Machine-learning estimates, not calculations

We ran estimated HSE06 on Al on the C site paired with Ge substituting for C in 4H-SiC in P63mc (remark: shallow levels aren't counted) and found that its +1/0 charge-state transition energy above the VBM is 1.16 eV.